This document contains no calculations or measurements, only machine-learned estimates of what each named method would give. Some random noise has been added.

Result for the Tl(0001)/delafossite-type PtCoO<sub>2</sub>(11-20) junction incorporating 9.2e14 atoms/cm² of S (remark: not checked against measurements), estimated r2SCAN meta-GGA level, relaxed work of separation: 0.7 J m⁻².
The estimated r2SCAN+rVV10 number for the work of separation after relaxation of a layer of Ga(010) on a substrate of bixbyite-type Y<sub>2</sub>O<sub>3</sub>(110) with 7.6e14 atoms/cm² of B sandwiched between them (remark: this method failed a lab check: a work of adhesion's change between two substrates) is 1.4 J m⁻².
System: the AgMg(110)/ilmenite-type ZnTiO<sub>3</sub>(0001) junction incorporating an amount of S equivalent to 1/3 ML (remark: not checked against measurements); functional: estimated r2SCAN meta-GGA; film-substrate work of separation (including relaxation, with the impurity remaining on the surface where it is more stable): 1.3 J m⁻².
Our estimated r2SCAN+rVV10 estimate of the interfacial work of separation for a film of Tl(0001) on O-terminated delafossite-type PtCoO<sub>2</sub>(0001) with N at an areal density of 5.6 nm^-2 at the interface (remark: this method has passed no lab check, and failed one on pairs that react) is 0.4 J m⁻².
The entry for the Ta(110)/rock salt-type ZrN(001) interface after the addition of N at a coverage of 1/2 ML (remark: this method has passed no lab check, and failed one on pairs that react) records the estimated r2SCAN+rVV10 relaxed separation work as 2.37 J m⁻².
